Predictions of a model fitted to DFT.

Calculations on a film of Fm-3m CdF<sub>2</sub>(111) on Fd-3m LaNi<sub>2</sub>(110) with ML-r2SCAN+rVV10 (remark: this method failed a lab check) yield an interface separation energy of 2.0 J/m2.